Within ML-r²SCAN, the (111) σ-Nb2Pt surface is found to have a surface energy γ of 2.55 J m⁻².